Surrogate-model predictions for possibly hypothetical materials (not first-principles results).

When the Si_{B} defect in BSb [P63mc] is calculated with ML-HSE06 (remark: further charges may be stable), the trap level Et − Ev (+1/0) is 1.09 eV.
When P2O5 [P21/m] is calculated with ML-r2SCAN and r2SCAN+rVV10, the clamped-ion dielectric permittivity ε(∞) is 2.63.